* CdBeS2 [Pna21]: ML-r2SCAN vibrational free energy (1000 K) -292 meV/atom
* BaSrZrO4 [I4mm]: ML-r2SCAN predicted least direct gap 3.98 eV
* MgZnTe2 [Pmn21]: ML-r2SCAN largest thickness coupling k2 0.15 %
* CuTaWO7 [P21/c]: ML-r2SCAN+rVV10 lead of parallel spins over the best other order -62 meV per magnetic atom